Estimated by a model fitted to DFT

Pd2Si(0001) (Fe2P type) with a Li(110) overlayer by ML-estimated r2SCAN+rVV10 (remark: this method has passed no lab check, and failed one on pairs that react) => work of separation 2.31 J/m²
I4/mcm W5Si3(100) on Fm-3m ThGe(100) by ML-estimated r2SCAN+rVV10 => work of separation 2.29 J/m²
Y2C(0001) (R-3m) on top of RuAl(100) (Pm-3m) by ML-estimated r2SCAN+rVV10 => work of separation 3.99 J/m²
R-3m SmSI(0001) on P-3m1 BaMg2P2(0001) by ML-estimated r2SCAN+rVV10 => work of separation 0.42 J/m²